Properties predicted by machine learning for materials that may not exist (not first-principles results)

With ML-r2SCAN+rVV10, we obtain for BaPd2Sb2 (P4/nmm, #129) a percentage of solar radiation absorbed by an opaque slab of 43 %.

Calculations on Al5Ni6Zn (Cmmm, #65) with ML-r2SCAN yield a percentage of solar radiation absorbed by an opaque slab of 37 %.

With ML-r2SCAN, we obtain for GeP3Rh6Y (Cmcm, #63) a percentage of solar radiation absorbed by an opaque slab of 47 %.

Calculations on Bi2Pt3Se2 (I2_13, #199) with ML-r2SCAN+rVV10 yield a percentage of solar radiation absorbed by an opaque slab of 46 %.